Crystal  Functional  Remark  Predicted optical band gap Eg from the Tauc plot [eV]
melt-quenched amorphous As50Ge15Se35  ML-r²SCAN with HSE06's shift  a learned potential made the glass; this method failed a lab check  1.2
amorphous La68Al17Ge15 oxide  ML-r²SCAN with HSE06's shift  a learned potential made the glass; this method failed a lab check  5.3
melt-quenched amorphous As34Ge4Se51Si11  ML-r²SCAN with HSE06's shift  a learned potential made the glass; this method failed a lab check  1.6
amorphous Si68Zr17Mg15 oxide  ML-r²SCAN with HSE06's shift  a learned potential made the glass; this method failed a lab check  5.9
amorphous Ge64Hf36 oxynitride with 38% N  ML-r²SCAN with HSE06's shift  a learned potential made the glass; this method failed a lab check  3.6
melt-quenched amorphous Ge18Se23Sn21Te38  ML-r²SCAN with HSE06's shift  a learned potential made the glass; this method failed a lab check  0.6
amorphous Ti44W43Sn13 oxide  ML-r²SCAN with HSE06's shift  a learned potential made the glass; this method failed a lab check  4.0
amorphous In77C23 oxynitride with 33% N  ML-r²SCAN with HSE06's shift  a learned potential made the glass; this method failed a lab check  2.2
melt-quenched amorphous In0.42Sn0.32Ge0.26O1.79  ML-r²SCAN with HSE06's shift  a learned potential made the glass; this method failed a lab check  2.4
melt-quenched amorphous HfAlOxNy (Hf:Al = 54:46, O:N = 95:5)  ML-r²SCAN with HSE06's shift  a learned potential made the glass; this method failed a lab check  5.0
amorphous Si81B19 oxynitride with 61% N  ML-r²SCAN with HSE06's shift  a learned potential made the glass; this method failed a lab check  4.8
melt-quenched amorphous Si0.7Al0.18B0.07P0.05O1.9  ML-r²SCAN with HSE06's shift  a learned potential made the glass; this method failed a lab check  7.2